Neural-network predictions for possibly hypothetical materials:

Formula & Symmetry & Theory & Remark & Predicted SOC-corrected minimum direct gap [eV] \\
\hline
Mg$_{2}$GdNdO$_{5}$ & Pnnm & ML-HSE & 4f levels left out & 5.28 \\
CsCaH3 & Pm-3m & ML-r²SCAN & - & 3.53 \\